UAlSr₂O₆ (Fm3̄m) by ML-r2SCAN+U -> maximum spin moment within an atomic sphere 0.89 μ_B